# Output of a DFT surrogate for real and hypothetical materials (not simulated directly)

With ML-hybrid DFT (HSE06), we obtain for Ge replacing P (Ge_P) in iron tetraphosphide (FeP4) (#14) (remark: further charges may be stable) a transition level below conduction band (0/-1) of 1.2 eV.
Calculations on Li2TiO4 (Pnma) (at 300 K) with ML-r2SCAN+U yield a tunnelling percent of conductivity of 22.
Calculations on Sn2Sr5Sb6 (#55) with ML-DFT (r2SCAN) yield a hole Frohlich coupling of 0.6.
With ML-DFT (r2SCAN), we obtain for ScMg (#129) an elastic constant (C11) of 105 GPa.
With ML-DFT (r2SCAN), we obtain for MgSc6S8 (Fm-3m) a unscreened plasma energy of free electrons of 4.4 eV.
Calculations on amorphous Ge52Te22Ir16Al10 oxide with ML-r2SCAN+rVV10 (remark: a learned potential made the glass) yield a mean coordination of the cations of 4.3.
Calculations on TiZn3C2As2 (#216) with ML-DFT (r2SCAN) yield a plasmonic quality −ε1/ε2 at 633 nm of 0.1.
With ML-DFT (r2SCAN), we obtain for Ni5Si4Al (#123) an interband ε2 (0.5 eV) of 45.
Calculations on Hf2TeMoSe (P63/mmc) with ML-DFT (r2SCAN) yield a permittivity at 633 nm (ε1) of 8.
Calculations on ordered PdSe0.5S0.5 (#15) with ML-r2SCAN+rVV10 yield a volume of 19 Å³/atom.
Calculations on Y2Ca2S5 (#164) with ML-r2SCAN+rVV10 yield an isochoric specific heat at 298 K of 0.49 J/(g K).
Calculations on Cu6Pd2Ca (#12) with ML-DFT (r2SCAN) yield a volume of 14 Å³/atom.